Learned estimates of DFT results for real and hypothetical materials (not calculations).

## MgNi$_{2}$O$_{4}$ (magnesium nickel oxide) (P2/m, #10)
ML-r2SCAN+U results
bulk modulus: 142 GPa

## Er$_{5}$Sb$_{2}$ (erbium antimonide) (C2/c, #15)
ML-r2SCAN results
bulk modulus: 61 GPa

## Y$_{2}$Ti$_{2}$O$_{5}$Se$_{2}$ (I4/mmm, #139)
ML-r2SCAN results
bulk modulus: 101 GPa

## Cu2ZnSiLa3S (Cm)
ML-r2SCAN results
bulk modulus: 71 GPa

## Ag$_{2}$Ga$_{2}$TeS$_{3}$ (C2, #5)
ML-r2SCAN results
bulk modulus: 60 GPa

## RbGd$_{2}$NaS$_{4}$ (rubidium gadolinium sodium sulfide) (Cmcm, #63)
ML-r2SCAN results
bulk modulus: 45.3 GPa

## Tl4MoO5 (I-4)
ML-r2SCAN results
bulk modulus: 17.4 GPa

## Ge4Pt24Au7O7 (Cmcm)
ML-r2SCAN results
bulk modulus: 199 GPa